compound  symmetry  functional  remark  result
In0.125Al0.875N/In0.0625Al0.9375N on Al0.1875Ga0.8125N(0001)  -  ML-HSE06 + SOC  this method failed a lab check  CBO (In0.0625Al0.9375N relative to In0.125Al0.875N) 0.37 eV
(31-42)-oriented rhombohedral LaMg3Ni8 surface  R3m, rhombohedral  ML-BEEF-vdW, on RPBE's structures  -  CO adsorption energy (BEEF-vdW) -2.15 eV